Estimated by a model fitted to DFT

When the P_Hf-F_i complex in monoclinic HfO2 is calculated with ML-predicted HSE06 (remark: shallow levels aren't counted), the transition level above valence band (0/-2) is 4.3 eV.

We ran estimated r2SCAN on Ca on Si moving with a neighbouring V_Si carrying total charge +2 in 3C-SiC and found that its migration barrier is 5.61 eV.

When a Cl_i interstitial beside Mg in place of one Al atom in α-Al2O3 [R-3c] is calculated with ML-HSE06, the binding energy of the neutral pair is 3.46 eV.

We ran ML-HSE06 on palladium at a silicon site paired with an extra, interstitial oxygen atom in silicon (remark: shallow levels aren't counted) and found that its position of the 0/-1 level above the VBM is 0.94 eV.